In0.5Al0.5As/Al0.625Ga0.375As0.5P0.5 on AlAs0.6875P0.3125(001) by ML-HSE06+SOC (remark: this method failed a lab check) → Ec(Al0.625Ga0.375As0.5P0.5) - Ec(In0.5Al0.5As) 0.01 eV
interface of Hg0.3125Cd0.3125Mg0.375Se with AlSb, strained to GaSb (001) by ML-HSE06+SOC (remark: this method failed a lab check) → Ec(AlSb) - Ec(Hg0.3125Cd0.3125Mg0.375Se) 1.25 eV
AlP/AlAs0.9375P0.0625 on ZnSe(001) by ML-HSE06+SOC (remark: this method failed a lab check) → Ec(AlAs0.9375P0.0625) - Ec(AlP) 0.41 eV
interface of Zn0.25Cd0.75S0.5Se0.5 with Al0.6875In0.3125As, strained to AlAs0.875Sb0.125 (001) by ML-HSE06+SOC (remark: this method failed a lab check) → Ec(In0.3125Al0.6875As) - Ec(Zn0.25Cd0.75S0.5Se0.5) 0.89 eV
interface of Ge0.84375Si0.15625 with Ge0.25Si0.75, strained to GaAs (001) by ML-HSE06+SOC (remark: this method failed a lab check) → Ec(Si0.75Ge0.25) - Ec(Si0.15625Ge0.84375) -0.54 eV
interface of GaSb with In0.375Al0.625As0.75P0.25, strained to In0.5Al0.5As (001) by ML-HSE06+SOC (remark: this method failed a lab check) → Ec(In0.375Al0.625As0.75P0.25) - Ec(GaSb) -0.10 eV
interface of Ge0.84375Si0.15625 with AlP0.0625As0.9375, strained to Ge (110) by ML-HSE06+SOC (remark: this method failed a lab check) → Ec(AlAs0.9375P0.0625) - Ec(Si0.15625Ge0.84375) 0.00 eV
interface of MgS with AlAs0.625P0.0625Sb0.3125, strained to GaAs (001) by ML-HSE06+SOC (remark: this method failed a lab check) → Ec(AlAs0.625P0.0625Sb0.3125) - Ec(MgS) -0.27 eV
interface of AlAs with In0.0625Al0.375Ga0.5625As0.125P0.875, strained to AlP (110) by ML-HSE06+SOC (remark: this method failed a lab check) → Ec(In0.0625Al0.375Ga0.5625As0.125P0.875) - Ec(AlAs) 0.35 eV
interface of InSb0.375As0.625 with Ga0.6875Al0.3125Sb, strained to GaSb (001) by ML-HSE06+SOC (remark: this method failed a lab check) → Ec(Al0.3125Ga0.6875Sb) - Ec(InAs0.625Sb0.375) 1.01 eV
interface of Ga0.875Al0.125As with In0.75Al0.25P0.3125Sb0.6875, strained to AlAs (001) by ML-HSE06+SOC (remark: this method failed a lab check) → Ec(In0.75Al0.25P0.3125Sb0.6875) - Ec(Al0.125Ga0.875As) -0.15 eV
interface of Ge0.40625Si0.59375 with Ge0.9375Si0.0625, strained to Ge (110) by ML-HSE06+SOC (remark: this method failed a lab check) → Ec(Si0.0625Ge0.9375) - Ec(Si0.59375Ge0.40625) 0.19 eV
interface of GaP0.75As0.25 with Al0.9375Ga0.0625As0.3125P0.6875, strained to In0.1875Al0.8125As (001) by ML-HSE06+SOC (remark: this method failed a lab check) → Ec(Al0.9375Ga0.0625As0.3125P0.6875) - Ec(GaAs0.25P0.75) -0.21 eV
interface of Al0.3125In0.6875As with Mg0.9375Cd0.0625Se, strained to GaAs (001) by ML-HSE06+SOC (remark: this method failed a lab check) → Ec(Cd0.0625Mg0.9375Se) - Ec(In0.6875Al0.3125As) 0.46 eV
interface of GaSb with In0.25Al0.75As0.125Sb0.875, strained to InAs (110) by ML-HSE06+SOC (remark: this method failed a lab check) → Ec(In0.25Al0.75As0.125Sb0.875) - Ec(GaSb) 0.33 eV
interface of InAs with Ga0.25Al0.75Sb, strained to Al0.375Ga0.625Sb (001) by ML-HSE06+SOC (remark: this method failed a lab check) → Ec(Al0.75Ga0.25Sb) - Ec(InAs) 1.43 eV
interface of Ga0.6875In0.3125N with Ga0.5Al0.5N, strained to In0.1875Ga0.8125N (10−10) by ML-HSE06+SOC (remark: this method failed a lab check) → Ec(Al0.5Ga0.5N) - Ec(In0.3125Ga0.6875N) 1.10 eV
interface of Ga0.875In0.125As with Ga0.1875Al0.8125As, strained to AlAs0.8125P0.1875 (110) by ML-HSE06+SOC (remark: this method failed a lab check) → Ec(Al0.8125Ga0.1875As) - Ec(In0.125Ga0.875As) 0.21 eV
interface of In0.4375Ga0.5625As0.9375Sb0.0625 with AlSb0.625As0.375, strained to In0.125Ga0.875As (001) by ML-HSE06+SOC (remark: this method failed a lab check) → Ec(AlAs0.375Sb0.625) - Ec(In0.4375Ga0.5625As0.9375Sb0.0625) 0.51 eV
interface of Ga0.0625In0.9375As with GaSb0.25As0.75, strained to InP (110) by ML-HSE06+SOC (remark: this method failed a lab check) → Ec(GaAs0.75Sb0.25) - Ec(In0.9375Ga0.0625As) 0.25 eV
In0.5625Al0.0625Ga0.375As/Ge0.96875Sn0.03125 on In0.3125Al0.25Ga0.4375As(110) by ML-HSE06+SOC (remark: this method failed a lab check) → Ec(Ge0.96875Sn0.03125) - Ec(In0.5625Al0.0625Ga0.375As) -0.03 eV
interface of In0.4375Ga0.5625As0.9375Sb0.0625 with GaSb0.25As0.75, strained to InP (001) by ML-HSE06+SOC (remark: this method failed a lab check) → Ec(GaAs0.75Sb0.25) - Ec(In0.4375Ga0.5625As0.9375Sb0.0625) 0.26 eV
In0.375Ga0.625As/Al0.5625Ga0.4375As on GaAs(110) by ML-HSE06+SOC (remark: this method failed a lab check) → Ec(Al0.5625Ga0.4375As) - Ec(In0.375Ga0.625As) 0.60 eV
interface of GaP with AlAs, strained to InP (001) by ML-HSE06+SOC (remark: this method failed a lab check) → Ec(AlAs) - Ec(GaP) 0.24 eV